Approximate values from a learned model for possibly hypothetical materials (not first-principles results).

[ML-r²SCAN] orthorhombic CdIn8Bi7Sb3 (#31): mean linear thermal expansion at 300 K = 9.1 ppm/K
[ML-r²SCAN+rVV10] amorphous Ti47Se35Ge18 oxide (remark: a learned potential made the glass): density = 3.98 g/cm³
[ML-r²SCAN+rVV10] monoclinic H39OsC30ClO5 (#15): estimated band gap = 2.32 eV
[ML-r²SCAN+rVV10] Bi-II, dilute limit of Cu doping: heat of solution from its element = 1.14 eV
[ML-r²SCAN+rVV10] amorphous Sb17Te49Se34 (remark: a learned potential made the glass): Young's modulus = 19.0 GPa
[ML-HSE] SiTi (F-43m), Al on Si's site (remark: further charges may be stable): transition level above valence band (0/-1) = 0.09 eV
[ML-r²SCAN with HSE06 band edges] cubic ordered Ga0.75Al0.25P (#215), phosphorus antisite on the gallium site (PGa) (remark: further charges may be stable): transition level above valence band (+1/0) = 1.37 eV
[ML-r²SCAN+rVV10] orthorhombic AgNbSe2 (#58): estimated band gap = 0.00 eV
[ML-r²SCAN+rVV10] film of cubic Laves phase YRh2(111) on orthorhombic Cd2GeAs4(001), lattice match 3 (remark: this method failed a lab check): work of separation = 2.55 J/m²
[ML-r²SCAN+rVV10 with HSE06 band edges] tetragonal Na2HgO2(110) on trigonal BaMg2As2(0001): valence offset (film less substrate) = -2.46 eV
[ML-r²SCAN+rVV10] tetragonal CsBi2 (#129), (001) surface: work function = 1.65 eV
[ML-r²SCAN] amorphous Si0.62Ba0.33Sr0.05O1.456N0.11 (remark: a learned potential made the glass): static dielectric constant = 9.2
[ML-r²SCAN+rVV10] amorphous 83.1SnO2–14.4SiO2–2.6In2O3 (mol%) (remark: a learned potential made the glass): formation energy = -1.88 eV/atom
[ML-r²SCAN] Ti2Ga (P-3m1): bulk modulus = 121 GPa
[ML-r²SCAN] tetragonal LaPdSi3 (#107), neutral lanthanum vacancy defect (VLa), La-rich: defect formation energy = 4.40 eV
[ML-r²SCAN] palladium in molybdenum at 650 K: free energy of segregation to grain boundaries = -1.16 eV